Approximate values from a learned model for known or invented materials:

According to ML-r2SCAN meta-GGA, tetragonal Co1 Pd3 Ti8 (P4/mmm) has an unscreened plasma frequency of 3.7 eV.
At the ML-HSE06 hybrid DFT level, Ga8Sn7GeO28 (P3m1) shows a low-frequency dielectric constant of 10.
According to ML-r2SCAN+rVV10, amorphous (HfO2)0.63(Nb2O5)0.295(Ta2O5)0.075 (remark: a learned potential made the glass) has a Young's modulus (Y) of 102 GPa.
At the ML-r2SCAN+rVV10 level, tetragonal Be1 H1 N1 (P4/nmm) shows a m_h* of 1.1 mₑ.